Ti$_{15}$ZrDy$_{8}$GeB$_{36}$ (space group P$\bar{3}$1c, No. 163); ML-r²SCAN; B$_{0}$: 192 GPa
CaAg2WS4 (space group P3); ML-r²SCAN; B$_{0}$: 49 GPa
Ga$_{2}$TcSi (space group P4$_{2}$/n, No. 86); ML-r²SCAN; B$_{0}$: 136 GPa
Al$_{2}$LiSbTe$_{2}$ (space group I$\bar{4}$m2, No. 119); ML-r²SCAN; B$_{0}$: 38 GPa